Estimated by a model fitted to DFT

We ran estimated HSE06 on Y substituting for Ga next to substitutional Ca on the Ga site in β-Ga2O3 (space group C2/m) (remark: shallow levels aren't counted) and found that its thermodynamic charge transition level (0/-1) from the valence band is 0.85 eV.
We ran estimated HSE06 on the nearest-neighbour configuration of the K interstitial and a vacancy left by a missing Al atom in corundum (Al2O3) (remark: shallow levels aren't counted) and found that its location of ε(0/-1) above the valence band edge is 1.49 eV.